Rough figures, taken from calculations and perturbed at random.

For reference, the approximate HSE06 + spin-orbit coupling hole barrier from In0.6875Al0.3125As0.4375P0.5625 into In0.8125Ga0.1875P for an In0.6875Al0.3125As0.4375P0.5625/InxGa1−xP (x = 0.8125) heterostructure (substrate: In0.8125Ga0.1875P(001)) is about 0.3 eV.
The approximate HSE06 + spin-orbit coupling hole barrier from Si0.5Ge0.5 into Si0.90625Sn0.09375 for a Si1−xGex (x = 0.5)/Si1−xSnx (x = 0.09375) heterostructure (substrate: Si0.5Ge0.5(110)) is -0.11 eV.
Applied to an Al0.3125Ga0.6875As0.4375P0.5625/GaAs1−xPx (x = 0.75) heterostructure (substrate: AlP(001)), approximate HSE06 + spin-orbit coupling gives the hole barrier from Al0.3125Ga0.6875As0.4375P0.5625 into GaAs0.25P0.75 as about 0.08 eV.
System: a GaAs/Al0.625Ga0.375As0.375P0.625 heterostructure (substrate: GaAs(001)); functional: approximate HSE06 + spin-orbit coupling; hole barrier from GaAs into Al0.625Ga0.375As0.375P0.625: about 0.63 eV.
Q: What is the approximate HSE06 + spin-orbit coupling hole barrier from Al0.0625Ga0.9375N into Al0.75Ga0.25N for an AlxGa1−xN (x = 0.0625)/AlxGa1−xN (x = 0.75) heterostructure (substrate: GaN(0001)) (remark: this method failed a lab check: barrier for holes)? A: about 0.40 eV.
If approximate HSE06 + spin-orbit coupling is used for an AlxGa1−xN (x = 0.9375)/AlxGa1−xN (x = 0.8125) heterostructure (substrate: GaN(0001)) (remark: this method failed a lab check: barrier for holes), the resulting hole barrier from Al0.9375Ga0.0625N into Al0.8125Ga0.1875N is -0.05 eV.
We report the approximate HSE06 + spin-orbit coupling hole barrier from In0.5Al0.5As0.9375P0.0625 into In0.75Al0.25As0.125P0.875 for an In0.5Al0.5As0.9375P0.0625/In0.75Al0.25As0.125P0.875 heterostructure (substrate: InP(001)) as 0.27 eV.
Applied to an In0.125Ga0.875As0.8125P0.1875/GaAs heterostructure (substrate: GaAs(001)), approximate HSE06 + spin-orbit coupling gives the hole barrier from In0.125Ga0.875As0.8125P0.1875 into GaAs as 0.14 eV.
Checked the approximate dielectric-dependent hybrid + spin-orbit coupling hole barrier from β-AlGaO3 into β-Al1.25Ga0.75O3 for β-AlGaO3/β-Al1.25Ga0.75O3 on β-Al1.25Ga0.75O3(010) (remark: this method failed a lab check: barrier for holes) and got about 0.04 eV.
Q: What is the approximate HSE06 + spin-orbit coupling hole barrier from ZnS0.0625Se0.9375 into AlAs for a ZnS1−xSex (x = 0.9375)/AlAs heterostructure (substrate: GaAs(110))? A: -0.72 eV.
Approximate HSE06 + spin-orbit coupling puts the hole barrier from MgSe0.5625Te0.4375 into GaSb for a MgSe1−xTex (x = 0.4375)/GaSb heterostructure (substrate: GaSb(110)) at about -1.83 eV.
The hole barrier from GaAs0.8125Sb0.1875 into AlAs obtained with approximate HSE06 + spin-orbit coupling for a GaAs1−xSbx (x = 0.1875)/AlAs heterostructure (substrate: GaAs(001)) is about 0.76 eV.
Approximate HSE06 + spin-orbit coupling hole barrier from In0.875Al0.125P into In0.6875Al0.25Ga0.0625As for an InxAl1−xP (x = 0.875)/In0.6875Al0.25Ga0.0625As heterostructure (substrate: InP(001)): about -0.3 eV.
We consider a β-AlxIn1−xGaO3 (x = 0.5)/β-Al0.5In0.25Ga1.25O3 heterostructure (substrate: β-Ga2O3(001)) (remark: this method failed a lab check: barrier for holes), for which the approximate dielectric-dependent hybrid + spin-orbit coupling hole barrier from β-Al0.5In0.5GaO3 into β-Al0.5In0.25Ga1.25O3 is 0.24 eV.
